monoclinic Ba₃Y₂N₄ [#15] by ML-r2SCAN => modulus of elasticity in shear 22 GPa
Hf6Ta3S4C6 [R3m] by ML-r2SCAN => ΔH_f -1.2 eV per atom